ML estimates for materials that may not exist.

Calculations on Pm-3m LaCd(100) on C2/m Ni3Sn4(001) with ML-r2SCAN+rVV10 (remark: this method failed a lab check) yield an ideal work of separation of 2.47 J/m2.

Calculations on LaCuOS(001) covered by SrMg2Sb2(0001) with ML-r2SCAN+rVV10 (remark: this method failed a lab check) yield an ideal work of separation of 1.39 J/m2.

Calculations on ScTe(10-10) covered by monoclinic MoO2(010) with ML-r2SCAN+rVV10 (remark: this method failed a lab check) yield an ideal work of separation of 1.34 J/m2.

Calculations on HfSiO4(101) covered by NiSi2(111) with ML-r2SCAN+rVV10 (remark: this method failed a lab check) yield an ideal work of separation of 1.07 J/m2.

Calculations on Pa-3 PdAs2(100) on P4mm BaTiO3(100) with ML-r2SCAN+rVV10 (remark: this method failed a lab check) yield an ideal work of separation of 0.72 J/m2.

With ML-r2SCAN+rVV10, we obtain for NaCl(100) covered by MnSe(100), coincidence cell 2 (remark: this method failed a lab check) an ideal work of separation of 0.42 J/m2.

Calculations on PbSe(111) covered by RuSb2(010) with ML-r2SCAN+rVV10 (remark: this method failed a lab check) yield an ideal work of separation of 0.45 J/m2.

With ML-r2SCAN+rVV10, we obtain for Fm-3m NaI(100) on F-43m InSb(110), fit 2 (remark: this method failed a lab check) an ideal work of separation of 0.23 J/m2.